Surrogate-model predictions for materials that may not exist (not first-principles results)

ML-r2SCAN gives rhombohedral SnCa₂Li₆Te₆ (#148) a shear modulus of 19.5 GPa.
ML-r2SCAN+rVV10 gives NaV3In3As8Pt (R-3m) a shear modulus of 32.0 GPa.
ML-r2SCAN+rVV10 gives rhombohedral ScAgGeSe₃ (#160) a shear modulus of 18.9 GPa.
ML-r2SCAN predicts that rhombohedral V₆Ta₂La₃SrNa₄O₂₄ (#155) has a shear modulus of 98 GPa.
ML-r2SCAN predicts that tetragonal Au₂W₂Mo₂GaNb₄ (#82) has a shear modulus of 85 GPa.
ML-r2SCAN predicts that Nb4InFeCu4Pd4 (R3) has a shear modulus of 51 GPa.
ML-r2SCAN+D4 gives tetragonal Ca₂RbCs₂Cl₇ (#139) a shear modulus of 10.6 GPa.
ML-r2SCAN predicts that triclinic Al₃MgPTe₄ (#1) has a shear modulus of 21.7 GPa.
ML-r2SCAN+rVV10 predicts that tetragonal Be₂LaN₂ (#127) has a shear modulus of 98 GPa.
ML-r2SCAN gives tetragonal PtVTi₂C (#123) a shear modulus of 128 GPa.
ML-r2SCAN gives rhombohedral Ca₅O₄S (#166) a shear modulus of 69 GPa.
ML-r2SCAN gives orthorhombic Ni₅Co₇ (#25) a shear modulus of 97 GPa.